# A fitted model's guesses for materials that may not exist (not calculations)

When Al$_2$CuRuF$_{12}$ (No. 12) is calculated with ML-r²SCAN, the shear modulus is 36.9 GPa. We ran ML-HSE06 on RhV$_2$S$_4$ (No. 12) and found that its estimated band gap is 0.07 eV. We ran ML-r²SCAN on BaPd3Hg2 (P6/mmm) and found that its plasma frequency is 4.07 eV. We ran ML-HSE06 on K5Al3F14 (P4/mnc) and found that its estimated band gap is 9.29 eV. When ordered GeTe$_{0.5}$S$_{0.5}$ (No. 6) is calculated with ML-r²SCAN, the energy of formation is -0.09 eV/atom. We ran ML-HSE06+SOC on the GaAs$_{0.3125}$P$_{0.6875}$/In$_{0.375}$Al$_{0.625}$P heterojunction, strained to GaAs (001) (remark: this method failed a lab check) and found that its hole barrier from the first layer into the second is 0.61 eV. When a ZrTe(10$\bar{1}$1)/ScAl$_3$C$_3$(0001) stack is calculated with ML-r²SCAN+rVV10 with HSE06 band edges (remark: this method failed a lab check), the electron barrier is 0.41 eV. When Ta$_{0.97}$Si$_{0.03}$O$_{1.965}$N$_{0.347}$ glass is calculated with ML-r²SCAN+rVV10 (remark: a learned potential made the glass), the Young's modulus is 108 GPa.